{"compound": "Ac2ScAlO6", "space_group": "R-3", "method": "ML-r2SCAN", "dE_g/dP [meV/GPa]": 7}
{"compound": "LiHoP4N8", "space_group": "Pnma", "method": "ML-r2SCAN", "remark": "4f levels left out", "dE_g/dP [meV/GPa]": 18}
{"compound": "Na2GeAs2", "space_group": "No. 72", "method": "ML-r²SCAN+rVV10", "dE_g/dP [meV/GPa]": -24}
{"compound": "Mg2CaPN", "space_group": "No. 123", "method": "ML-r2SCAN", "dE_g/dP [meV/GPa]": 17}
{"compound": "Sn36H34N2NiO6", "space_group": "No. 2", "method": "ML-r²SCAN+rVV10", "dE_g/dP [meV/GPa]": -114}
{"compound": "C10H9F3N2O", "space_group": "P2/c", "method": "ML-r²SCAN+rVV10", "dE_g/dP [meV/GPa]": -80}
{"compound": "Cs8ZrMo6O24", "space_group": "C2/m", "method": "ML-r2SCAN", "dE_g/dP [meV/GPa]": 6}
{"compound": "ZnCa7B3O9F7", "space_group": "No. 8", "method": "ML-r2SCAN", "dE_g/dP [meV/GPa]": 56}
{"compound": "AlScAg2Se4", "space_group": "No. 82", "method": "ML-r²SCAN+rVV10", "dE_g/dP [meV/GPa]": 17}
{"compound": "Hf3Gd2O9", "space_group": "No. 14", "method": "ML-r2SCAN", "dE_g/dP [meV/GPa]": 6}
{"compound": "La2SbO5F", "space_group": "No. 14", "method": "ML-r2SCAN", "dE_g/dP [meV/GPa]": 50}
{"compound": "Ba2PtHfO6", "space_group": "Pmm2", "method": "ML-r2SCAN", "dE_g/dP [meV/GPa]": 22}
{"compound": "Sn4La8SrBa3O24", "space_group": "No. 161", "method": "ML-r2SCAN", "dE_g/dP [meV/GPa]": 47}
{"compound": "Cu2Mg3N10O30", "space_group": "No. 29", "method": "ML-r2SCAN", "dE_g/dP [meV/GPa]": 2}
{"compound": "Li3RbBr3Cl", "space_group": "No. 156", "method": "ML-r²SCAN+rVV10", "dE_g/dP [meV/GPa]": 125}
{"compound": "Sr2MnSe2O6", "space_group": "No. 166", "method": "ML-r²SCAN+U", "dE_g/dP [meV/GPa]": -51}